BaCd4Si6PtSe19 [Pmc21]
functional: ML-r2SCAN and r2SCAN+rVV10
static relative permittivity: 10.4

CoAl(110)/Nb₂O₅(110) (B-type pentoxide type)
functional: ML-r2SCAN+rVV10 with HSE06 band edges
n-type SBH: 0.72 eV

Mo(110)/Al-terminated LiAlO₂(101) (γ-LiAlO2 type)
functional: ML-r2SCAN+rVV10
remark: this method failed a lab check
W_sep: 2.06 J/m²

glassy La₃₈Sn₂₁Si₈Sb₃₃
functional: ML-r2SCAN with HSE06's shift
remark: a learned potential made the glass; this method failed a lab check
estimated optical band gap Eg from the Tauc plot: 1.40 eV